Estimates, from a fitted model

Columns: ML-estimated thermal conductivity [W/(m K)]; ML-estimated modulus of rigidity [GPa]; ML-estimated formation enthalpy [eV per atom]; ML-estimated bulk modulus [GPa]
As3Cr3Li2: 5.7, 31.9, -0.45, 61
Mn0.97Fe0.02Mg0.005C0.7Ge0.3O3: 3.15, 47.7, -1.86, 117
KRbAuCl5: 0.71, 6.3, -1.34, 12.8
BaGeP2: 4.14, 24.6, -0.72, 50
BCu3O7Ta: 2.85, 50, -1.86, 105
MgSnCo: 22.4, 45.7, -0.17, 76
AsS2NI6: 0.72, 6.0, 0.04, 11.4
Na3PrSb2: 1.48, 21.8, -0.78, 33.4